Machine-learning estimates, not calculations

## monoclinic ZrO2 (P21/c), La on Zr's site next to a vacancy of Zr
ML-predicted HSE06 results
complex binding energy (positive means attraction) for (La(Zr)-V(Zr))⁵⁻ from La(Zr)⁻ + V(Zr)⁴⁻: -0.16 eV

## cubic gallium arsenide, complex formed by a Fe interstitial and Mo incorporated on the Ga sublattice
ML-HSE06 results
remark: shallow levels aren't counted
double donor level (+/2+) above E_v: 0.18 eV

## monoclinic hafnia, complex formed by W incorporated on the Hf sublattice and C incorporated on the O sublattice
estimated HSE06 results
remark: shallow levels aren't counted
transition level (6+/8+) above E_v: 1.33 eV

## zincblende cadmium telluride (F4̄3m), complex formed by a Cu interstitial and Br incorporated on the Te sublattice
surrogate HSE06 results
complex binding energy (positive means attraction) for Fermi level at the conduction band minimum: 0.01 eV

## α-quartz SiO2 (P3221), B on Si's site next to interstitial N
ML-predicted HSE06 results
complex binding energy (positive means attraction) for Fermi level at the valence band maximum: 2.4 eV

## diamond cubic silicon, complex formed by a Fe interstitial and Bi on a lattice site
surrogate HSE06 results
complex binding energy (positive means attraction) for (Bi(Si)-Feᵢ)⁺ from Bi(Si)⁺ + Feᵢ⁰: 0.03 eV

## 4H-silicon carbide, complex formed by a Ni interstitial and Re incorporated on the C sublattice
ML-estimated HSE06 results
complex binding energy (positive means attraction) for (Re(C)-Niᵢ)⁺ from Re(C)⁺ + Niᵢ⁰: 0.88 eV

## rhombohedral perovskite LAO, complex formed by a Li interstitial and Re incorporated on the La sublattice
ML-HSE06 results
complex binding energy (positive means attraction) for (Re(La)-Liᵢ)²⁺ from Re(La)⁺ + Liᵢ⁺: 0.21 eV

## monoclinic ordered Hf₀.₅Zr₀.₅O₂ (Pc), complex formed by a K interstitial and Ti incorporated on the Zr sublattice, an ordered alloy
ML-estimated HSE06 results
remark: shallow levels aren't counted
acceptor level (-/0) above E_v: 4.88 eV

## zircon-type hafnium silicate, complex formed by antisite Si on the Hf sublattice and In incorporated on the Hf sublattice
estimated HSE06 results
complex binding energy (positive means attraction) for neutral pair from neutral constituents: 0.72 eV

## diamond-cubic germanium, complex formed by Be on a lattice site and B on a lattice site
ML-HSE06 results
complex binding energy (positive means attraction) for neutral pair from neutral constituents: -0.87 eV

## Al2O3 (R-3c), Nb migration by the vacancy mechanism, corundum, on Al's site, paired with a vacancy of Al, charge -1
ML-estimated r2SCAN results
migration barrier: 2.8 eV

## cubic yttria, complex formed by antisite O on the Y sublattice and Mg incorporated on the Y sublattice
ML-predicted HSE06 results
remark: shallow levels aren't counted
transition level (6-/5-) above E_v: 5.64 eV

## tetragonal rutile tin dioxide, complex formed by a Cr interstitial and Sb incorporated on the Sn sublattice
ML-HSE06 results
complex binding energy (positive means attraction) for neutral pair from neutral constituents: 0.15 eV

## cubic magnesium oxide (Fm3̄m), complex formed by Ti incorporated on the Mg sublattice and Cl incorporated on the O sublattice
ML-predicted HSE06 results
remark: shallow levels aren't counted
double donor level (+/2+) above E_v: 4.17 eV

## 2H-aluminum nitride, complex formed by W incorporated on the Al sublattice and Mn incorporated on the Al sublattice
ML-estimated HSE06 results
remark: shallow levels aren't counted
acceptor level (-/0) above E_v: 4.28 eV

## β-gallium(III) oxide (C2/m), complex formed by Zn incorporated on the Ga sublattice and In incorporated on the Ga sublattice
ML-estimated HSE06 results
complex binding energy (positive means attraction) for neutral pair from neutral constituents: 0.03 eV

## hexagonal gallium nitride, complex formed by a Fe interstitial and C incorporated on the N sublattice
ML-estimated HSE06 results
remark: shallow levels aren't counted
double donor level (+/2+) below E_c: 2.54 eV

## 2H-molybdenum disulphide, complex formed by La incorporated on the Mo sublattice and F incorporated on the S sublattice
estimated HSE06 results
remark: shallow levels aren't counted
acceptor level (-/0) above E_v: 0.98 eV

## zincblende Si₀.₅Ge₀.₅, complex formed by P incorporated on the Si sublattice and Bi incorporated on the Si sublattice, an ordered alloy
surrogate HSE06 results
remark: shallow levels aren't counted
transition level (0/2+) above E_v: 0.73 eV

## WS2 (P63/mmc), Ta migration by the interstitial mechanism, bulk 2H, charge -1
ML-predicted HSE06 results
migration barrier: 1.62 eV

## wurtzite zinc oxide (P6₃mc), complex formed by a Cu interstitial and Lu incorporated on the Zn sublattice
surrogate HSE06 results
remark: shallow levels aren't counted
triple donor level (2+/3+) above E_v: 0.34 eV

## wurtzite BeO (P63mc), B on Be's site next to Ti on Be's site
surrogate HSE06 results
complex binding energy (positive means attraction) for (B(Be)-Ti(Be))³⁺ from B(Be)⁺ + Ti(Be)²⁺: -1.26 eV

## alpha-quartz germania, complex formed by Te incorporated on the O sublattice and La incorporated on the Ge sublattice
surrogate HSE06 results
remark: shallow levels aren't counted
transition level (3+/4+) above E_v: 0.31 eV

## ZnTe (F-43m), La on Zn's site next to interstitial Li
ML-HSE06 results
remark: shallow levels aren't counted
transition level (0/2+) above E_v: 2.15 eV

## cubic copper(I) oxide (Pn3̄m), complex formed by a F interstitial and Lu incorporated on the Cu sublattice
ML-estimated HSE06 results
complex binding energy (positive means attraction) for neutral pair from neutral constituents: 2.43 eV

## bixbyite indium(III) oxide (Ia3̄), complex formed by a Cu interstitial and N incorporated on the O sublattice
ML-HSE06 results
remark: shallow levels aren't counted
double donor level (+/2+) above E_v: 1.19 eV

## tetragonal tin monoxide, complex formed by Li incorporated on the Sn sublattice and In incorporated on the Sn sublattice
surrogate HSE06 results
complex binding energy (positive means attraction) for (In(Sn)-Li(Sn))⁰ from In(Sn)⁻ + Li(Sn)⁻ + 2 h⁺: 0.18 eV

## zincblende aluminum arsenide, complex formed by Cl incorporated on the As sublattice and Ba incorporated on the Al sublattice
ML-HSE06 results
complex binding energy (positive means attraction) for (Ba(Al)-Cl(As))⁻ from Ba(Al)⁻ + Cl(As)⁰: 1.07 eV

## hcp cobalt, Co-vacancy-assisted migration of Co-site Sc
ML-r2SCAN results
migration barrier: 1.05 eV

## tetragonal STO, Bi diffusing interstitially, net charge +5
ML-r2SCAN results
migration barrier: 2.13 eV

## monoclinic IGZO (P2/m), complex formed by Ta incorporated on the In sublattice and S incorporated on the O sublattice, an ordered alloy
ML-predicted HSE06 results
remark: shallow levels aren't counted
transition level (2+/4+) above E_v: 0.65 eV